Machine-learning estimates, not calculations

ZnO (zinc oxide), interstitial N diffusion, charge state +3 | estimated r2SCAN | migration barrier 1.42 eV
HfZrO4 in Pc, Li on Zr's site next to interstitial H, an ordered alloy | ML-HSE06 | association energy (neutral pair from neutral constituents, energy cost of separating the pair) 5.15 eV